These calculated values have been blurred a little, so none is exact.

The approximate r2SCAN+rVV10 with HSE06 band edges CBO (SnO2 − CaZn2P2) for a tetragonal SnO2(100)/trigonal CaZn2P2(10-11) junction is about -2.04 eV.
The approximate r2SCAN+rVV10 with HSE06 band edges value of the CBO (BaSe − PbSe) for a cubic BaSe(100)/cubic PbSe(100) junction is 1.61 eV.
At the approximate r2SCAN+rVV10 with HSE06 band edges level, the CBO (BaAl2O4 − AlN) for a paraelectric BaAl2O4(0001)/hexagonal AlN(10-10) junction is about -1.21 eV.
Next is Fm-3m BaF2(111) on Fm-3m MgS(100), where approximate r2SCAN+rVV10 with HSE06 band edges puts the CBO (BaF2 − MgS) at about 0.5 eV.
The approximate r2SCAN+rVV10 with HSE06 band edges result for the CBO (CdS − Sc2O3) of a hexagonal CdS(11-20)/cubic Sc2O3(100) junction is about -2.2 eV.
For I-42d AgGaS2(110) on P63/mmc Zr2N2S(0001), the approximate r2SCAN+rVV10 with HSE06 band edges CBO (AgGaS2 − Zr2N2S) is 1.0 eV.
In this work, the CBO (K2HgO2 − PdF4) for a tetragonal K2HgO2(001)/orthorhombic PdF4(010) junction at the approximate r2SCAN+rVV10 with HSE06 band edges level is 1.76 eV.
For the CBO (CdSe − Ba2ZrO4) for P63mc CdSe(10-10) on I4/mmm Ba2ZrO4(001), the approximate r2SCAN+rVV10 with HSE06 band edges value is about -1.94 eV.
